# Properties predicted by machine learning for known or invented materials (not simulated directly)

Formula	Symmetry	Functional	Result
Ra2ScUO6	#225	ML-r2SCAN	average longitudinal optical (LO) phonon energy 59.6 meV
Ca2Fe2Zn	#71	ML-r2SCAN	650 nm reflectance 54.0 %